compound; space group; theory; average electron effective mass [m0]
monoclinic P2S3; C2/m; ML-r²SCAN+rVV10; 0.4